Estimated by a model fitted to DFT

polar orthorhombic HfO2, Fe_Hf with a neighbouring V_Hf with charge -5 by surrogate HSE06 → hopping barrier for long-range diffusion 2.39 eV
wurtzite BeO, diffusing Pd interstitials carrying total charge +1 by estimated r2SCAN → diffusion barrier 0.77 eV
LiTaO3 in R3c, migration of interstitial N, rhombohedral, charge -1 by ML-estimated r2SCAN → migration barrier 0.97 eV
SnO in P4/nmm, Be_int [+2], tetragonal by ML-predicted HSE06 → hopping barrier for long-range diffusion 0.75 eV
SiC in F-43m, tantalum migration by the interstitial mechanism, 3C, charge 0 by ML-estimated r2SCAN → diffusion barrier 1.63 eV
Al2O3, interstitially diffusing Zr [0], corundum by ML-estimated r2SCAN → long-range migration barrier 2.38 eV
Ge in Fd-3m, mobile interstitial Sb, q = -1, diamond-cubic by ML-predicted HSE06 → kinetic barrier to long-range diffusion 0.84 eV
Y2O3, interstitial Te atom carrying total charge +2, bixbyite by surrogate r2SCAN → migration barrier 1.56 eV
ZrO2 in P42/nmc, diffusing Ni interstitials, q = 0, tetragonal by ML-predicted HSE06 → migration barrier 1.37 eV
BN, vacancy-assisted Se on N sites (with V_N) with charge 0, zinc-blende by ML-estimated r2SCAN → long-range migration barrier 6.53 eV
ZnTe in F-43m, interstitial Ga, q = -1, zinc-blende by estimated r2SCAN → migration barrier 0.88 eV
CdTe in F-43m, migration of interstitial C, zinc-blende, charge 0 by ML-estimated r2SCAN → diffusion barrier 0.71 eV
WSe2 in P63/mmc, interstitial gallium diffusion, bulk 2H, charge +1 by ML-r2SCAN → migration barrier 1.39 eV